Approximate values from a learned model for known or invented materials (not simulated directly)

Calculations on trigonal BiFTe in P3m1, no. 156 with ML-r2SCAN+rVV10 yield a CB1–CB2 separation of 1.5 eV.
Calculations on monoclinic Ba2CCl2N2 in C2/m, no. 12 with ML-r2SCAN+rVV10 yield a CB1–CB2 separation of 0.5 eV.
Calculations on trigonal AlAsGeSe in P3m1, no. 156 with ML-r2SCAN+rVV10 yield a CB1–CB2 separation of 0.7 eV.
Calculations on orthorhombic Ag6Mg2S12Si3Zn in Pmn2_1, no. 31 with ML-r²SCAN yield a CB1–CB2 separation of 0.6 eV.